A fitted model's guesses for possibly hypothetical materials.

Within ML-r2SCAN, a-Co-B-Fe-Ta (27 at.% B, 24 at.% Fe and 21 at.% Ta, balance Co) (remark: a learned potential made the glass; the modulus is about 15% above a fully relaxed glass's) is found to have an E of 205 GPa.

cubic Rb2CoF6 (Fm-3m) was studied in ML-r2SCAN, where its effective mass of electrons equals 21.6 m_e.

Within ML-r²SCAN with HSE06 band edges, the YGe/AlN(000-1) contact (remark: this method failed a lab check) is found to have a Φ_Bn of 2.57 eV.

Within ML-r²SCAN+rVV10, trigonal CsLaMgBr6 (P-31c) is found to have a ΔH_f of -2.03 eV per atom.

KSrRu2O7 (P1) was studied in ML-r2SCAN (remark: without LO-TO splitting), where its maximum zone-center phonon frequency (no LO-TO splitting) equals 799 1/cm.

melt-quenched amorphous Se-Si-Te (30 at.% Si and 26 at.% Te, balance Se) was studied in ML-r²SCAN+rVV10 (remark: a learned potential made the glass), where its E equals 13.1 GPa.

Within ML-r2SCAN, the tetragonal MgCN2 (100) surface (I41/amd) (from the bulk band edges) is found to have an ionization potential (IP) of 5.73 eV.

orthorhombic KLiSn2Te3 (Pmn21) was studied in ML-r2SCAN, where its bulk modulus equals 22.0 GPa.

O vacancy hopping in trigonal Sr5Ta4O15 (P-3m1) (ion charge: -2, path: the easiest) was studied in ML-r²SCAN on a learned potential's paths, where its barrier height for migration equals 1.03 eV.

Within ML-r2SCAN, rhombohedral Sr2Mg4NbGa5O16 (R3m) is found to have a low-frequency dielectric constant of 15.7.

Within ML-r2SCAN, orthorhombic NdPtGe (Pnma) is found to have a plasma energy ħω_p of 3.63 eV.

Ti6C3N2 (C2/m) was studied in ML-r2SCAN, where its bulk modulus equals 230 GPa.